About these data: all values are estimated by a machine-learned model of the named method and are neither calculated nor measured. Some random noise has been added.

Within ML-r²SCAN+rVV10, the work of separation for the interface between CoAl(110) and LiAlO$_{2}$(100) (γ-LiAlO2 type) containing 0.61 ML of H (remark: this method failed a lab check: a work of adhesion's change between two substrates) comes to 0.4 J m⁻².
ML-r²SCAN+rVV10 puts the work of separation (relaxed separated slabs minus the joined interface, per unit area, with the impurity on its preferred side) for a film of Pt(111) on GeO$_{2}$(101) (rutile structure) with 4.3e14 atoms/cm² of O at the interface (remark: this method failed a lab check: a work of adhesion's change between two substrates) at about 0.8 J m⁻².
ML-r²SCAN+rVV10 | Mo(110)/Mo-terminated Mo$_{2}$B(001) (CuAl2 type) with an amount of N equivalent to 0.44 ML between film and substrate (remark: this method has passed no lab check, and failed one on pairs that react) | relaxed work of adhesion | 4.65 J m⁻²
The value we adopt for the ML-DFT (r2SCAN) film-substrate work of separation (including relaxation, with the impurity remaining on the surface where it is more stable) of V(110) in contact with Y$_{2}$O$_{3}$(110) (bixbyite type) across an interface containing H at a dose of 1.0e15 cm^-2 (remark: not checked against measurements) is 1.0 J m⁻².
As for W(110) on Nb$_{2}$C(0001) (anti-CdI2 type) with 8.3 atoms of N per square nanometre between them (remark: this method has passed no lab check, and failed one on pairs that react), the relaxed adhesion energy (work per area to split the interface, minimized over which surface keeps the impurity) with ML-r²SCAN+rVV10 comes out at 3.94 J m⁻².
For a film of Co(0001) on VB(111) (CrB type) with 2.9 S atoms per square nanometre at the interface (remark: not checked against measurements), the interfacial work of separation at the ML-DFT (r2SCAN) level of theory is 4.26 J m⁻².
Going by ML-DFT (r2SCAN), the relaxed work of separation for the Al$_{3}$Sc(111)/YOF(0001) (rhombohedral oxyfluoride type) interface with 9.2 atoms of F per square nanometre (remark: not checked against measurements) should be 0.59 J m⁻².
For a system consisting of BeO(11-20) (wurtzite type) coated with Os(0001), with 1.1e15 atoms/cm² of H at the boundary (remark: not checked against measurements), the ML-DFT (r2SCAN) impurity-modified work of separation is about 0.14 J m⁻².
Density functional theory with ML-DFT (r2SCAN) puts the relaxed film-substrate work of separation for the Rh(001)/La$_{2}$O$_{3}$(0001) (A-type sesquioxide type) interface after the addition of 8.4 atoms/nm² of C (remark: not checked against measurements) at 1.05 J m⁻².
Going by ML-DFT (r2SCAN), the impurity-modified work of separation for Sb(0001) bonded to TaN-terminated Ta$_{2}$N(-12-11) (ε-Fe2N type) with 5.9e14 S atoms per square centimetre in between (remark: not checked against measurements) should be 0.4 J m⁻².
ML-r²SCAN+rVV10 | SnO$_{2}$(101) (rutile type) covered first with C at 0.45 monolayer coverage and then with CuAu(101) (remark: this method failed a lab check: a work of adhesion's change between two substrates) | work of separation (relaxed, with the impurity staying on whichever surface gives the lower energy) | 0.51 J m⁻²
We consider the interface between NiAl(110) and YF$_{3}$(010) (β-YF3 type) containing 4.8 atoms/nm² of N (remark: not checked against measurements), for which the ML-DFT (r2SCAN) relaxed work of separation (impurity left on the energetically preferred surface) is 0.2 J m⁻².
For reference, the ML-DFT (r2SCAN) relaxed work of adhesion for the Co(0001)/Sn-terminated SrSnO$_{3}$(010) (orthorhombic perovskite type) interface after the addition of 1.0e15 P atoms per square centimetre (remark: not checked against measurements) is 0.6 J m⁻².
